Estimated by a model fitted to DFT

LiPb(10-11)/K3OI(100) | ML-estimated r2SCAN+rVV10 (remark: this method failed a lab check: work of separation) | interfacial work of separation 0.96 J/m^2